Mg3Co2Pt3Rh2F30 (P21/m, no. 11) by ML-r²SCAN+rVV10 -> effective hole mass for density of states calculations 14.4 m0
Zr8Nb9Al16W3 (Pm, no. 6) by ML-r2SCAN -> ε2 at 5 eV excluding the intraband (Drude) term 9.7